# Properties predicted by machine learning (not calculations)

Q: What does ML-r2SCAN+rVV10 give for PtS2Sc2Se2 (C2/m)?
A: The electron band mass is 0.52 mₑ.

Task: estimate the ML-r2SCAN+rVV10 result for NaSn(C2O4)F·H2O (P-1).
Answer: electron band mass 4.7 mₑ

Q: What does ML-DFT-r2SCAN give for AgO48Si23 (P1)?
A: The electron band mass is 16.3 mₑ.

Task: estimate the ML-DFT-r2SCAN result for GaGd4S9Sb (Aea2).
Answer: electron band mass 7.2 mₑ

Task: estimate the ML-HSE06 + SOC result for Ga18BiAs3Se9 (P1).
Answer: electron band mass 0.149 mₑ

Q: What does ML-r2SCAN+U give for V3Mo3OF23 (I4122)?
A: The electron band mass is 20.5 mₑ.

Q: What does ML-DFT-r2SCAN give for C2MgMnO6 (R-3)?
A: The electron band mass is 2.39 mₑ.

Task: estimate the ML-r2SCAN+rVV10 result for F2H8I2O6P2 (Pnnm).
Answer: electron band mass 1.79 mₑ

Q: What does ML-r2SCAN+rVV10 give for CaCl2H10N2O4Si3 (P-1)?
A: The electron band mass is 0.61 mₑ.

Task: estimate the ML-DFT-r2SCAN result for Li3CeNp2S6 (C2/m).
Answer: electron band mass 0.53 mₑ

Task: estimate the ML-r2SCAN+U result for As6Fe3K2NaO21 (C2/m).
Answer: electron band mass 14.9 mₑ

Task: estimate the ML-r2SCAN+rVV10 result for CeCl2H (P63/mmc).
Answer: electron band mass 35 mₑ